Surrogate-model predictions

ML-estimated HSE06 predicts that the complex formed by W-site Ni and W-site La in tungstenite (WS2) (P63/mmc) (remark: shallow levels aren't counted) has a transition level above valence band (0/-1) of 0.52 eV.
ML-estimated HSE06 predicts that the complex formed by Hf-site Si and Zr-site Ca in ordered Hf0.5Zr0.5O2 (Pc) (ordered alloy) has a binding energy (positive if they attract) (between neutral defects) of 1.27 eV.
ML-estimated HSE06 gives the complex formed by a Zr monovacancy and Zr-site Na in baddeleyite (ZrO2) a binding energy (positive if they attract) (Na_Zr(-3) + v_Zr(0) → Na_Zr–v_Zr(-3)) of 0.92 eV.
surrogate HSE06 gives the complex formed by N-site P and B-site C in h-BN (P63/mmc) (remark: shallow levels aren't counted) a transition level above valence band (+1/0) of 3.45 eV.